A fitted model's guesses for known or invented materials

formula & space group & case & theory & adsorption energy E_ads of CO calculated with the HSE06 hybrid functional [eV] \\
\hline
Hf₂O₆Zr & P2₁/c & (010) facet & an ML model of the study of adsorption in HSE06 (starting from r2SCAN's structures) & -0.5 \\